formula & theory & remark & density (d) [g/cm^3] \\
\hline
amorphous As–Sb–Te–S (41 at.% As, 24 at.% Sb, 15 at.% Te and 20 at.% S) & ML-r²SCAN+rVV10 & a learned potential made the glass & 4.94 \\